# A fitted model's guesses for materials that may not exist

We ran ML-HSE06 on Zr on Tm's site in Tm6UO12 [R-3] (remark: further charges may be stable; 4f levels left out) and found that its transition level above valence band (+1/0) is 2.64 eV.
We ran ML-r2SCAN on cubic Mo$_{6}$RuGe (2 1 1) [Pm-3] and found that its surface energy is 2.79 J/m².
We ran ML-r2SCAN on monoclinic Cu$_{2}$SiO$_{4}$ [P2/c] and found that its electron effective mass is 11.7 electron masses.
We ran ML-r2SCAN on tetragonal Ti$_{2}$InSn (0 0 1) [I4/mmm] and found that its work function is 4.31 eV.
When the ScPd/InAlP$_{2}$(001) interface is calculated with ML-r2SCAN, the interface energy is -0.22 J/m².
When Pb(001) on TiO$_{2}$(100) (rutile type) is calculated with ML-r2SCAN+rVV10 (remark: this method failed a lab check), the work of separation is 0.41 J/m².
We ran ML-r2SCAN with HSE06 band edges on V$_\text{Ag}$ in orthorhombic AgNiLuS$_{3}$ [P2$_{1}$2$_{1}$2$_{1}$] (remark: further charges may be stable) and found that its transition level above valence band (0/-1) is 0.09 eV.
When tetragonal KAgHgGeS$_{4}$ [I-4] is calculated with ML-r2SCAN, the mean lattice thermal conductivity with one isotope of each element at 300 K by the Boltzmann equation in r2SCAN is 0.51 W/(m K).
We ran ML-r2SCAN on tetragonal Sr$_{2}$AcAlO$_{5}$ (2 1 1) [I4/mcm] and found that its surface energy is 1.13 J/m².
When tetragonal Ba$_{2}$Ca$_{2}$La$_{6}$Mg [P4mm] is calculated with ML-r2SCAN, the predicted band gap is 0.00 eV.
When the (111) surface of Cd3As2 [Ia-3] is calculated with ML-r2SCAN, the surface energy is 0.42 J/m².
We ran ML-r2SCAN on tetragonal HgPdF$_{4}$ [I4/mcm] and found that its electron effective mass is 0.69 electron masses.
We ran ML-r2SCAN on TlYO3 [P63cm] and found that its mean lattice thermal conductivity with one isotope of each element at 300 K by the Boltzmann equation in r2SCAN is 6.8 W/(m K).
We ran ML-HSE06 with spin–orbit coupling on Si0.25Ge0.75/Si0.8125Ge0.1875 on Si0.75Ge0.25(001) (remark: this method failed a lab check) and found that its hole barrier from the first layer into the second is 0.57 eV.
We ran ML-r2SCAN on amorphous Al$_{2}$O$_{3}$-MgO-SiO$_{2}$ (30.7 mol% Al$_{2}$O$_{3}$ and 20.9 mol% SiO$_{2}$, balance MgO) (remark: a learned potential made the glass) and found that its formation energy is -3.01 eV/atom.
We ran ML-r2SCAN+rVV10 with HSE06 band edges on tetragonal SnO$_{2}$(100) contacted by trigonal Ti$_{6}$O(10-10) (remark: this method failed a lab check) and found that its electron barrier is -0.58 eV.
We ran ML-HSE06 with spin–orbit coupling on the Zn$_{0.6875}$Cd$_{0.3125}$S$_{0.8125}$Te$_{0.1875}$/Zn$_{0.5625}$Mg$_{0.4375}$Se$_{0.75}$Te$_{0.25}$ interface on a (001) GaAs substrate (remark: this method failed a lab check) and found that its hole barrier from the first layer into the second is -0.21 eV.
When hexagonal ordered Hf$_{2}$Ga$_{0.5}$In$_{0.5}$C [P-6m2] is calculated with ML-r2SCAN, the shear modulus is 107 GPa.
When orthorhombic Ca$_{2}$PN$_{3}$ [Cmce] is calculated with ML-HSE06, the predicted band gap is 3.82 eV.
We ran ML-r2SCAN+U+rVV10 on monoclinic HgGeCl$_{4}$ [C2/m] and found that its predicted band gap is 2.51 eV.
When tetragonal ZrTaAl$_{6}$ [P4/mmm] is calculated with ML-r2SCAN, the shear modulus is 107 GPa.
We ran ML-r2SCAN on cubic Ac$_{3}$ThBi$_{4}$ [Pm-3m] and found that its predicted band gap is 0.00 eV.
When the (001) surface of YbCu4As3 [P4/mmm] is calculated with an ML model of the study of adsorption in HSE06+D4 (starting from r2SCAN's structures), the adsorption energy of F by HSE06+D4 is -1.57 eV.
When hexagonal GdCuGe [P6$_{3}$/mmc] is calculated with ML-r2SCAN, the phonon-limited resistivity at 300 K is 43.4 μΩ cm.
We ran ML-r2SCAN on hexagonal SrBeSi (10-12) [P6$_{3}$/mmc] and found that its work function is 3.19 eV.
We ran ML-HSE06 on LiAlUBr6 [P2] and found that its predicted band gap is 2.20 eV.
When V$_\text{Ba}$ in tetragonal Cs$_{2}$Ba$_{2}$Te$_{3}$ [I4/mmm] is calculated with ML-r2SCAN with HSE06 band edges (remark: further charges may be stable), the transition level above valence band (0/-1) is 0.75 eV.
When SiO$_{2}$ with a Mo$_{3}$Ru metal gate is calculated with ML-r2SCAN (remark: a learned potential made the glass; this method failed a lab check), the effective work function is 4.10 eV.
When monoclinic Cu$_{2}$MgV$_{2}$O$_{8}$ [C2/m] is calculated with ML-r2SCAN+U, the formation energy is -2.01 eV per atom.
When O on P's site in BeSnAsP [I212121] is calculated with ML-HSE06 (remark: further charges may be stable), the transition level above valence band (0/-1) is 0.47 eV.
When C and Ta on each other's sites in hexagonal Ta$_{4}$ZnSiC$_{2}$ [P-6m2] (charge: 0) is calculated with ML-r2SCAN, the energy to exchange two nearby atoms is 9.64 eV.
When cubic Al$_{3}$SiIr$_{12}$ [Fm-3m] is calculated with ML-r2SCAN, the shear modulus is 150 GPa.